Estimated by a model fitted to DFT

formula & space group & system & functional & result \\
\hline
baddeleyite-type HfO2 & - & complex of a single Cu interstitial and the W-on-Hf substitution at nearest-neighbour separation & estimated HSE06 & binding energy (positive if they attract) (W_Hf(0) + Cu_i(+1) → W_Hf–Cu_i(+1)) 0.39 eV \\
α-Al2O3 & R-3c & F replacing an O atom paired with an extra, interstitial Fe atom & ML-estimated HSE06 & fixed-charge binding energy for F_O(+1) + Fe_i(+3) → F_O–Fe_i(+4) -1.16 eV \\
diamond cubic Si & - & Nb_Si-O_i pair & estimated HSE06 & complex binding energy for total charge +1 0.4 eV \\
zinc-blende GaAs & - & one Al atom in place of a host Ga atom in the first coordination shell of an extra H atom between lattice sites & ML-HSE06 & complex binding energy for total charge -1 0.24 eV \\
quartz (SiO2) & P3221 & F on the O site next to a Sb atom occupying a Si site & estimated HSE06 & Fermi-level-dependent binding energy at the valence band's top -0.81 eV \\
3C-SiC & F-43m & Cl_C-S_C complex & estimated HSE06 & binding energy evaluated at mid-gap -1.62 eV \\
litharge-type SnO & - & C at an interstitial site in the first coordination shell of an extra Cr atom between lattice sites & surrogate HSE06 & charge-conserving binding energy for C_i(0) + Cr_i(0) → C_i–Cr_i(0) 1.1 eV \\
cubic Y2O3 & - & complex of substitutional As on the O sublattice and a Na_i interstitial & ML-estimated HSE06 & binding energy (positive if they attract) (As_O(+5) + Na_i(+1) → As_O–Na_i(+6)) -0.98 eV \\